At the ML-r2SCAN meta-GGA level, HfSiO₄ with a crystalline Hf₃NbC₄ metal gate (remark: a learned potential made the glass; this method failed a lab check) shows a gate electrode EWF of 4.42 eV.

At the ML-r2SCAN+rVV10 level, CsRbSnTe₃ (P1̄) shows a valence-band hole effective mass of 1.73 mₑ.

At the ML-HSE06 hybrid DFT level, LaCuOSe (lanthanum copper oxyselenide) (P4/nmm) shows an optical permittivity ε_opt of 6.42.

According to ML-r2SCAN meta-GGA, amorphous Sn36In30Al26S8 oxide (remark: a learned potential made the glass) has a static relative permittivity ε_r of 12.8.

According to ML-r2SCAN with HSE06's shift, amorphous Sr72B22Ba6 oxide (remark: a learned potential made the glass; this method failed a lab check) has an estimated optical band gap (Tauc) of 4.36 eV.

According to ML-r2SCAN meta-GGA, LaTaN₃ (P2₁/c) has a low-frequency dielectric constant of 49.5.

According to ML-r2SCAN meta-GGA, KNpV₂O₈ (C2/m) has a valence-band hole effective mass of 12.0 mₑ.

At the ML-r2SCAN meta-GGA level, RbGaH₄ (Pnma) (remark: without LO-TO splitting) shows an ω_max(Γ) of 1895 1/cm.

At the ML-r2SCAN meta-GGA level, Sc₁₀Ni₃Al (P6₃/mmc) shows an estimated band gap of 0.00 eV.

According to ML-r2SCAN meta-GGA, Fe₂Ni₂Zn (Immm) has a ΔH_f of -0.07 eV atom⁻¹.

According to ML-r2SCAN+rVV10, Im-3m Cr(100) on Pm-3m SrHg(100) (remark: this method failed a lab check) has a work of separation (WoS) of 1.78 J/m2.

At the ML-r2SCAN with HSE06 band edges level, Ge at the P position (Ge_P) in AlSiP₃ (Pnma) (remark: further charges may be stable) shows a donor level (0/+1) above E_v of 0.10 eV.

According to ML-r2SCAN+rVV10 with HSE06 band edges, the PdBi₂–MoSi₂N₄ monolayer interface (remark: this method failed a lab check) has an n-type barrier height of 0.16 eV.

According to ML-r2SCAN meta-GGA, TiFeN (P4/nmm) has a shear modulus G of 138 GPa.

At the ML-r2SCAN with HSE06 band edges level, the La₂Ni₃/N-terminated diamond (100) interface (remark: this method failed a lab check) shows an n-type barrier height of 3.47 eV.

At the ML-r2SCAN+rVV10 with HSE06 band edges level, orthorhombic BaTiO₃ (010)/Pd₃P₂S₈ (0001) shows a valence band offset E_v(BaTiO₃) − E_v(Pd₃P₂S₈) of 0.26 eV.